Machine-learning estimates, not calculations

Formula  Symmetry  Case  Functional  Eb (isolated defects minus complex) for In_Ga^0 + vanadium_i^0 -> (In_Ga-vanadium_i)^0 [eV]
β-Ga2O3  C2/m  In substituting for Ga complexed with interstitial vanadium  ML-HSE  0.16